Values estimated by a neural network for materials that may not exist (not simulated directly)

ML-r2SCAN+rVV10 predicts that amorphous Te20.8P10.7O68.5 (remark: a learned potential made the glass) has a density of 4.8 g/cm³.
ML-r2SCAN+rVV10 predicts that amorphous B12Si12Ti6Zr5.3O64.7 (remark: a learned potential made the glass) has a density of 2.8 g/cm³.
ML-r2SCAN+rVV10 gives amorphous SnTeS (atomic ratio Sn:Te:S = 7:88:5) (remark: a learned potential made the glass) a density of 5.7 g/cm³.
ML-r2SCAN+rVV10 predicts that amorphous GeTeS (atomic ratio Ge:Te:S = 26:23:51) (remark: a learned potential made the glass) has a density of 3.6 g/cm³.
ML-r2SCAN meta-GGA predicts that CoFeB glass (atomic ratio Co:Fe:B = 68:10:22) (remark: a learned potential made the glass) has a density of 8.2 g/cm³.
ML-r2SCAN+rVV10 gives amorphous Ti18.4Si11.1Ta3.3O67.2 (remark: a learned potential made the glass) a density of 3.7 g/cm³.
ML-r2SCAN+rVV10 predicts that amorphous B28.1Si9.9O62 (remark: a learned potential made the glass) has a density of 2.0 g/cm³.
ML-r2SCAN+rVV10 gives amorphous Ta13.7Si9.8Ga9.1O67.4 (remark: a learned potential made the glass) a density of 5.2 g/cm³.
ML-r2SCAN+rVV10 predicts that amorphous Ga30.8Ge7.7O61.5 (remark: a learned potential made the glass) has a density of 5.0 g/cm³.
ML-r2SCAN+rVV10 predicts that amorphous In67Mo33 oxide (remark: a learned potential made the glass) has a density of 6.5 g/cm³.
ML-r2SCAN+rVV10 predicts that amorphous Zr–Al–B–O–N (20.5 at.% Zr, 12.9 at.% Al, 8.3 at.% B, 29.1 at.% O and 29.1 at.% N) (remark: a learned potential made the glass) has a density of 4.4 g/cm³.
ML-r2SCAN meta-GGA predicts that FeInCoZr glass (atomic ratio Fe:In:Co:Zr = 39:29:23:9) (remark: a learned potential made the glass) has a density of 8.0 g/cm³.
ML-r2SCAN meta-GGA gives CoMoB glass (atomic ratio Co:Mo:B = 44:42:14) (remark: a learned potential made the glass) a density of 9.3 g/cm³.
ML-r2SCAN meta-GGA predicts that amorphous CoPN (atomic ratio Co:P:N = 11:21:68) (remark: a learned potential made the glass) has a density of 3.8 g/cm³.
ML-r2SCAN+rVV10 gives amorphous SiSbSe (atomic ratio Si:Sb:Se = 17:24:59) (remark: a learned potential made the glass) a density of 4.3 g/cm³.
ML-r2SCAN meta-GGA predicts that CoTaNi glass (atomic ratio Co:Ta:Ni = 68:19:13) (remark: a learned potential made the glass) has a density of 11.3 g/cm³.
ML-r2SCAN+rVV10 predicts that amorphous Si52Al22Ti18Zr8 oxide (remark: a learned potential made the glass) has a density of 2.8 g/cm³.
ML-r2SCAN+rVV10 predicts that amorphous Al55Ti45 oxynitride with 20% N (remark: a learned potential made the glass) has a density of 3.6 g/cm³.
ML-r2SCAN+rVV10 gives amorphous Si–Al–La–O–N (29.7 at.% Si, 7 at.% Al, 2.3 at.% La, 36 at.% O and 25 at.% N) (remark: a learned potential made the glass) a density of 3.1 g/cm³.
ML-r2SCAN+rVV10 gives amorphous GaAsTe (atomic ratio Ga:As:Te = 6:17:77) (remark: a learned potential made the glass) a density of 5.5 g/cm³.
ML-r2SCAN+rVV10 predicts that amorphous Mg16.3Ti14Hf8.5O61.2 (remark: a learned potential made the glass) has a density of 5.2 g/cm³.
ML-r2SCAN+rVV10 gives amorphous Al32Ge17S35Se16 (remark: a learned potential made the glass) a density of 3.2 g/cm³.
ML-r2SCAN meta-GGA gives CuZr glass (atomic ratio Cu:Zr = 82:18) (remark: a learned potential made the glass) a density of 8.4 g/cm³.
ML-r2SCAN+rVV10 predicts that amorphous Ge36In17Te47 (remark: a learned potential made the glass) has a density of 5.7 g/cm³.
ML-r2SCAN+rVV10 predicts that amorphous Ga28La12O60 (remark: a learned potential made the glass) has a density of 5.5 g/cm³.
ML-r2SCAN+rVV10 gives amorphous Zr–B–O–N (34.2 at.% Zr, 4.7 at.% B, 32.4 at.% O and 28.7 at.% N) (remark: a learned potential made the glass) a density of 5.3 g/cm³.
ML-r2SCAN+rVV10 gives amorphous Si–Al–Zr–O–N (21 at.% Si, 9.2 at.% Al, 8 at.% Zr, 41.4 at.% O and 20.4 at.% N) (remark: a learned potential made the glass) a density of 3.4 g/cm³.
ML-r2SCAN+rVV10 gives amorphous W71Nb20Mg9 oxide (remark: a learned potential made the glass) a density of 5.0 g/cm³.
ML-r2SCAN+rVV10 predicts that amorphous GeSiSe (atomic ratio Ge:Si:Se = 2:12:86) (remark: a learned potential made the glass) has a density of 3.9 g/cm³.
ML-r2SCAN+rVV10 predicts that amorphous In31.4Sn4.8Zn3.6O60.2 (remark: a learned potential made the glass) has a density of 6.8 g/cm³.
ML-r2SCAN+rVV10 predicts that amorphous Ge28.8Sr6.8O64.4 (remark: a learned potential made the glass) has a density of 4.2 g/cm³.
ML-r2SCAN+rVV10 predicts that amorphous Nb24.6Hf4.7O70.8 (remark: a learned potential made the glass) has a density of 4.8 g/cm³.